# Values estimated by a neural network for known or invented materials

We ran ML-r²SCAN+rVV10 on the orthorhombic CaSc₂O₄(001)/cubic TiNiSn(110) interface (remark: this method failed a lab check) and found that its work of separation per unit area is 1.67 J/m^2.
We ran ML-r²SCAN+rVV10 on the hexagonal PrBr₃(10-10)/monoclinic La₂SiO₅(100) interface (remark: this method failed a lab check) and found that its work of separation per unit area is 0.39 J/m^2.
When the tetragonal CuAlS₂(101)/tetragonal MgF₂(100) interface is calculated with ML-r²SCAN+rVV10 (remark: this method failed a lab check), the work of separation per unit area is 0.63 J/m^2.
We ran ML-r²SCAN+rVV10 on Pmc21 AlGaN2(110) [wurtzite (10-10)] on P-31m Ta2N(0001) (remark: this method failed a lab check) and found that its work of separation per unit area is 4.19 J/m^2.
We ran ML-r²SCAN+rVV10 on the zinc-blende AgI(111)B/rhombohedral GeSb₂Te₄(0001) interface (remark: this method failed a lab check) and found that its work of separation per unit area is 0.35 J/m^2.
When the cubic TiRu(111)/tetragonal YPO₄(100) interface is calculated with ML-r²SCAN+rVV10 (remark: this method failed a lab check), the work of separation per unit area is 1.36 J/m^2.
We ran ML-r²SCAN+rVV10 on the Co2Si-type Ni₂Ge(100)/tetragonal PbTiO₃(100) interface (remark: this method failed a lab check) and found that its work of separation per unit area is 1.58 J/m^2.
When the tetragonal Ba₄As₂O(001)/cubic SiGe(110) interface is calculated with ML-r²SCAN+rVV10 (remark: this method failed a lab check), the work of separation per unit area is 0.96 J/m^2.
When the rhombohedral Zr₃O(0001)/hexagonal Ru(10-10) interface, fit 4 is calculated with ML-r²SCAN+rVV10 (remark: this method failed a lab check), the work of separation per unit area is 5.71 J/m^2.
We ran ML-r²SCAN+rVV10 on Fm-3m Al(111) on Pnma YCrO3(001) (remark: this method failed a lab check) and found that its work of separation per unit area is 1.92 J/m^2.
We ran ML-r²SCAN+rVV10 on the monoclinic Ni₃Sn₄(100)/tetragonal Sr₂TiO₄(001) interface (remark: this method failed a lab check) and found that its work of separation per unit area is 1.32 J/m^2.
When P-4m2 InGaAs2(100) [zincblende (110)] on Fm-3m GeTe(110) is calculated with ML-r²SCAN+rVV10 (remark: this method failed a lab check), the work of separation per unit area is 0.80 J/m^2.
When the cubic NbC(100)/orthorhombic P(010) interface is calculated with ML-r²SCAN+rVV10 (remark: this method failed a lab check), the work of separation per unit area is 0.76 J/m^2.
When the tetragonal Hf₃Ge₂(100)/orthorhombic Bi₂GeO₅(100) interface is calculated with ML-r²SCAN+rVV10 (remark: this method failed a lab check), the work of separation per unit area is 3.50 J/m^2.
When the TiO₂(112) [I4₁/amd]/orthorhombic LaScO₃(001) interface is calculated with ML-r²SCAN+rVV10 (remark: this method failed a lab check), the work of separation per unit area is 2.28 J/m^2.
When P42/mnm GeO2(110) on C2/c Nb2O5(100) is calculated with ML-r²SCAN+rVV10 (remark: this method failed a lab check), the work of separation per unit area is 1.03 J/m^2.